In2GaBiTe8Se4 in R3 by ML-r²SCAN+rVV10 (remark: without LO-TO splitting) -> highest Γ-point phonon frequency 229 cm-1
WZn2F8 in C2/m by ML-r²SCAN+U (remark: without LO-TO splitting) -> highest Γ-point phonon frequency 647 cm-1
NbIrSr2O6 in Fm-3m by ML-r²SCAN (remark: without LO-TO splitting) -> highest Γ-point phonon frequency 846 cm-1
YGa3Al4O12 in R32 by ML-r²SCAN (remark: without LO-TO splitting) -> highest Γ-point phonon frequency 793 cm-1